Surrogate-model predictions

Task: estimate the ML-predicted hybrid DFT (HSE06) result for Al-site Be adjacent to Al-site Zr in corundum (Al2O3).
Answer: binding energy Eb for (Be_Al-Zr_Al)^2+ formed from Be_Al^+ + Zr_Al^+ (positive if bound) 0.06 eV

Q: What does surrogate hybrid DFT (HSE06) give for Be on Si's site next to interstitial N in 4H-SiC [P63mc]?
A: The binding energy Eb for (Be_Si-N_i)^- formed from Be_Si^- + N_i^0 (positive if bound) is 2.4 eV.

Q: What does ML-hybrid DFT (HSE06) give for Si-site Nb adjacent to an interstitial Fe atom in α-quartz SiO2 [No. 154]?
A: The binding energy Eb for (Nb_Si-Fe_i)^+ formed from Nb_Si^+ + Fe_i^0 (positive if bound) is 0.92 eV.

Task: estimate the ML-predicted hybrid DFT (HSE06) result for Hf-site Li adjacent to Hf-site Nb in monoclinic HfO2.
Answer: binding energy Eb for (Li_Hf-Nb_Hf)^4- formed from Li_Hf^3- + Nb_Hf^- (positive if bound) -0.55 eV

Task: estimate the surrogate hybrid DFT (HSE06) result for O-site P adjacent to the O self-interstitial in beta-Ga2O3.
Answer: binding energy Eb for Fermi level at the conduction band minimum (positive if bound) -0.15 eV

Q: What does ML-predicted hybrid DFT (HSE06) give for Si-site Ba adjacent to Hf-site Mo in HfSiO4 [No. 141]?
A: The binding energy Eb for Fermi level at the conduction band minimum (positive if bound) is -1.38 eV.

Q: What does estimated hybrid DFT (HSE06) give for Zr-site W adjacent to an interstitial H atom in monoclinic ZrO2?
A: The binding energy Eb for (W_Zr-H_i)^3+ formed from W_Zr^2+ + H_i^+ (positive if bound) is -0.12 eV.

Task: estimate the ML-hybrid DFT (HSE06) result for O-site Se adjacent to an interstitial F atom in InGaZnO4 [No. 10] (ordered mixed crystal).
Answer: binding energy Eb for (Se_O-F_i)^+ formed from Se_O^+ + F_i^0 (positive if bound) 1.7 eV

Task: estimate the ML-estimated hybrid DFT (HSE06) result for Ga-site Hf adjacent to Ga-site Zn in GaN.
Answer: binding energy Eb for neutral defects (positive if bound) 3.43 eV

Task: estimate the ML-estimated hybrid DFT (HSE06) result for C on a lattice site adjacent to an interstitial K atom in Ge.
Answer: binding energy Eb for Fermi level at the valence band maximum (positive if bound) -0.05 eV

Task: estimate the estimated hybrid DFT (HSE06) result for interstitial Be next to interstitial H in rutile SnO2 [P42/mnm].
Answer: binding energy Eb for (Be_i-H_i)^+ formed from Be_i^2+ + H_i^+ + 2 e⁻ (positive if bound) -0.26 eV

Q: What does ML-estimated hybrid DFT (HSE06) give for Ti-site Ga adjacent to Ti-site Mo in anatase (TiO2)?
A: The binding energy Eb for Fermi level in the middle of the gap (positive if bound) is 0.32 eV.

Task: estimate the ML-predicted hybrid DFT (HSE06) result for Hf-site As adjacent to Hf-site Ti in ordered Hf0.5Zr0.5O2 [No. 7] (ordered mixed crystal).
Answer: binding energy Eb for Fermi level at the conduction band minimum (positive if bound) -0.46 eV